Estimated by a model fitted to DFT

compound	method	work of separation [J/m²]
IrO<sub>2</sub>(100)/LiGa(111) stack	surrogate r2SCAN+rVV10	2.6
I-42d CaGeN2(001) on P42/nmc ZrO2(100)	surrogate r2SCAN+rVV10	2.1